These calculated values have been blurred a little, so none is exact

α-Al2O3, Ga_Al substitution beside Ca substituting for Al; approximate HSE06; ε(0/-1) above the valence band maximum: 1.1 eV
monoclinic HfO2, Al replacing a Hf atom next to Nb in place of one Hf atom; approximate HSE06; neutral binding energy: 3.51 eV
wurtzite AlN (P63mc), extra, interstitial N atom paired with an extra, interstitial N atom; approximate HSE06; transition level for +1/0 relative to the VBM: 2.69 eV
Si-I, gold on the silicon site paired with selenium replacing a silicon atom; approximate HSE06; binding energy (attraction positive) for Au_Si(-1) + Se_Si(+1) → Au_Si–Se_Si(0): 1.65 eV
monoclinic ZrO2, C on O's site next to Sr on Zr's site; approximate HSE06 (remark: the host may rearrange around Sr_Zr(0)); binding energy for all-neutral constituents: 4.87 eV
zinc-blende SiGe, interstitial F next to interstitial H, an ordered alloy; approximate HSE06 (remark: F_i can rearrange into a lower defect); neutral complex dissociation energy: 1.73 eV
MoS2, K(i)^+1, bulk 2H; approximate r2SCAN (remark: r2SCAN's barrier changed by -0.35 eV from the smaller supercell to the larger, so it may not be converged in the cell's size); activation energy for migration (within the (0 0 1) plane): 0.9 eV
4H-SiC, Cl on C's site next to Si on C's site; approximate HSE06; E_B (neutral): 0.41 eV
alpha-quartz SiO2 (P3221), one C atom in place of a host O atom adjacent to a single Ga atom replacing Si; approximate HSE06 (remark: C_O–Ga_Si(+3) can rearrange into a lower defect; C_O–Ga_Si(+3) may not be converged; C_O–Ga_Si can rearrange into a lower defect; the host may rearrange around C_O–Ga_Si(+3)); binding energy (positive if they attract) (C_O(+2) + Ga_Si(+1) → C_O–Ga_Si(+3)): 6.36 eV
rhombohedral LaAlO3 (R-3c), Sr on La's site next to interstitial H; approximate HSE06; fixed-charge binding energy for Sr_La(-1) + H_i(+1) → Sr_La–H_i(0): 0.3 eV
β-Ga2O3, nearest-neighbor pair of substitutional tin on the gallium sublattice and iron on the gallium site; approximate HSE06; transition level above valence band (+1/0): 2.76 eV
ZnS, Ag interstitial in the +1 charge state, zinc-blende; approximate HSE06; migration barrier (in all three dimensions): 0.11 eV
YF3 (Pnma), helium migration by the interstitial mechanism, orthorhombic, charge 0; approximate HSE06; long-range migration barrier (along [0 1 0]): 0.59 eV
zinc-blende ZnTe, interstitial Sb in the -1 charge state; approximate HSE06 (remark: The final single points moved r2SCAN's barrier by +0.14 eV, so it depends on the k-points, or on which electronic state a run finds); migration energy (in all three dimensions): 0.32 eV
zinc-blende GaSb, nearest-neighbour pair of the Ga vacancy and Te at a site normally held by Sb; approximate HSE06; stabilization energy of the pair in Te_Sb(+1) + v_Ga(-2) → Te_Sb–v_Ga(-1): 1.16 eV
c-In2O3, N on O's site next to interstitial F; approximate HSE06 (remark: N_O–F_i(+4) can rearrange into a lower defect; N_O–F_i(+4) may not be converged; N_O–F_i(+3) can rearrange into a lower defect; N_O–F_i(+3) is lower with its parts further apart; N_O–F_i can rearrange into a lower defect); depth of the +4/+3 level below the CBM: 1.72 eV
diamond (C), B on C's site next to interstitial H; approximate HSE06; binding energy of the 0 complex: 2.61 eV
BN (F-43m), Mg_B-H_i pair; approximate HSE06; energy of the +1/0 transition above the valence band top: -0.13 eV
wurtzite GaN, Li interstitial beside C in place of one N atom; approximate HSE06; charge-conserving binding energy for C_N(-1) + Li_i(+1) → C_N–Li_i(0): 0.5 eV
zircon, ZrSiO4, vacancy on the O site paired with the Si vacancy; approximate HSE06 (remark: v_O–v_Si can rearrange into a lower defect; v_Si can rearrange into a lower defect); fixed-charge binding energy for v_O(+1) + v_Si(-4) → v_O–v_Si(-3): 3.7 eV
C-type Y2O3, substitutional Hf on the Y site next to the Al-on-Y substitution; approximate HSE06; binding energy (positive if they attract) (between neutral defects): 0.25 eV
rock-salt MgO, H interstitial beside Ti substituting for Mg; approximate HSE06; ε(0/-1) − E_V: 5.65 eV
tetragonal SrTiO3, Sc occupying one Ti site next to Na occupying one Sr site; approximate HSE06 (remark: sensitive to the host's soft mode; the perfect host can distort, which the reference lacks; the host may rearrange around Na_Sr–Sc_Ti(0)); binding energy (positive if they attract) (between neutral defects): 0.97 eV
HfZrO4, interstitial Co atoms carrying total charge +3, ordered ferroelectric; approximate HSE06 (remark: At the highest saddle the closed shell isn't the lowest electronic state; If the spin changes on the way, to 2 unpaired electrons, the barrier in r2SCAN in the smaller cell could be as low as 3.18 eV; If the spin changes on the way, to 4 unpaired electrons, the barrier in r2SCAN could be as low as 2.86 eV; If the spin changes on the way, to 4 unpaired electrons, the barrier in HSE06 could be as low as 2.88 eV); migration barrier (along [1 0 0]): 3.86 eV
tetragonal rutile SnO2, In_Sn substitutional defect as a nearest neighbour of Al on the Sn sublattice; approximate HSE06; association energy for Al_Sn(0) + In_Sn(0) → Al_Sn–In_Sn(0): 0.96 eV
wurtzite ZnO, Cu_Zn substitutional defect immediately neighbouring Ga on the Zn sublattice; approximate HSE06; binding energy associated with Cu_Zn(0) + Ga_Zn(+1) → Cu_Zn–Ga_Zn(+1): 0.21 eV
TiO2, diffusing Ag interstitials carrying total charge +1, anatase; approximate r2SCAN; hopping barrier for long-range diffusion (in all three dimensions): 0.33 eV
bixbyite Sc2O3, fluorine at an oxygen site paired with a Mg_Sc substitution; approximate HSE06; equilibrium binding energy at mid-gap: 0.47 eV